Q: What does ML-r2SCAN with HSE06's shift give for melt-quenched amorphous 52.7Ta2O5–29.1Bi2O3–18.2TiO2 (mol%) (remark: a learned potential made the glass; this method failed a lab check)?
A: The predicted optical band gap Eg from the Tauc plot is 4.13 eV.

Q: What does ML-HSE06 give for NpCr5S8 (I-4m2)?
A: The predicted bandgap is 1.02 eV.